NGe2 (C2/c) by ML-DFT-r2SCAN -> resistivity at 300 K 34.5 μΩ cm
VWMo2 (Fm-3m) by ML-DFT-r2SCAN -> resistivity at 300 K 4.59 μΩ cm
SrAu2 (C2/c) by ML-DFT-r2SCAN -> resistivity at 300 K 15.8 μΩ cm
SCuB (P4_332) by ML-DFT-r2SCAN -> resistivity at 300 K 44.9 μΩ cm
Ti8Nb2Rh (C2/m) by ML-DFT-r2SCAN -> resistivity at 300 K 130 μΩ cm
Al5YSi (P4/mmm) by ML-DFT-r2SCAN -> resistivity at 300 K 11.7 μΩ cm
Sc2ReSb (P4/mmm) by ML-DFT-PBEsol -> resistivity at 300 K 22.4 μΩ cm
Ni2Be3Si (R-3m) by ML-DFT-r2SCAN -> resistivity at 300 K 11.9 μΩ cm